A fitted model's guesses (not first-principles results).

orthorhombic RbK2AuO2 (space group Pnnm, orthorhombic) by ML-r2SCAN → hole mass parallel to the c-axis 14.1 m₀
hexagonal HfTa2AlAs2 (space group P63/mmc, hexagonal) by ML-r2SCAN → hyperbolic spectral bandwidth Δ(ħω) 0.000 eV